compound & space group & theory & spacing of the two lowest CBs [eV] \\
\hline
SrH2 & Pnma & ML-DFT (r2SCAN) & 0.17 \\
Cu2GeSnSe4 & I-42m & ML-r2SCAN+rVV10 & 0.84 \\
KNaP7PbS7 & P21 & ML-r2SCAN+rVV10 & 0.00 \\
Ba12Tl3AgF28 & C2/m & ML-DFT (r2SCAN) & 0.27 \\
Mg2Zn7F18 & P-1 & ML-DFT (r2SCAN) & 2.62 \\
Tl3Bi2YS6 & C2/m & ML-r2SCAN+rVV10 & 0.71 \\
Sr5Ti2N6 & C2/c & ML-r2SCAN+rVV10 & 0.42 \\
Al2Ni(CS3)2 & P-4m2 & ML-r2SCAN+rVV10 & 0.23 \\
Li2MgHfSe4 & I-4m2 & ML-DFT (r2SCAN) & 1.20 \\
RbSrAs & P-4c2 & ML-r2SCAN+rVV10 & 0.91 \\
ScBeCF & P3 & ML-DFT (r2SCAN) & 0.48 \\
Tl3Np2O7 & I4/mmm & ML-DFT (r2SCAN) & 0.04 \\
K2SO3(SeO3) & Pnma & ML-DFT (r2SCAN) & 0.02 \\
K2Li2HfS4 & C2/m & ML-DFT (r2SCAN) & 1.72 \\
Cs3SrY2Ag3I12 & P2/c & ML-r2SCAN+rVV10 & 0.04 \\
CsCdP3O9 & Pnma & ML-DFT (r2SCAN) & 0.55 \\
Ta2Ir2GaP & I-42d & ML-DFT (r2SCAN) & 0.11 \\
Sr5P2OS & Cmc21 & ML-r2SCAN+rVV10 & 0.35 \\
Cs2AgBiF6 & Fm-3m & ML-DFT (r2SCAN) & 1.33 \\
C14H28Cl2O4 & P-1 & ML-r2SCAN+rVV10 & 0.20 \\
KYGeO4 & P21 & ML-r2SCAN+rVV10 & 1.13 \\
SrPdBr6 & C2/m & ML-r2SCAN+rVV10 & 0.57 \\
pyrochlore Ca2Ta2O7 & - & ML-DFT (r2SCAN) & 0.05 \\
Sr2ZnSbAs & P21/m & ML-r2SCAN+rVV10 & 0.01 \\